Throughout this document, values are a machine-learned model's estimates of what the named functional would produce, not calculations or measurements. Some random noise has been added.

Q: What is the ML-HSE06 complex binding energy (sum of the two neutral formation energies minus that of the neutral pair) for the O vacancy paired with Fe occupying one In site at nearest-neighbour distance in bixbyite In2O3? A: 0.6 eV.
Density functional theory with ML-r2SCAN puts the interface segregation energy (lowest-energy interface site minus semiconductor bulk site) for a single F interstitial at the interface of Si(001) with an overlayer of Mo3Ge (A15) (remark: an idealized interface) at about -1.7 eV.
As for a pair of adjacent defects in Al2O3 (R-3c) comprising an extra W atom between lattice sites and the Se_O substitutional defect, the pair binding energy (neutral charge states, negative if unbound) with ML-HSE06 comes out at -0.13 eV.
Turning to silicon containing interstitial Ti and the H interstitial as nearest neighbours, the ML-HSE06 defect-pair binding energy (all species neutral, positive for attraction) amounts to 1.80 eV.
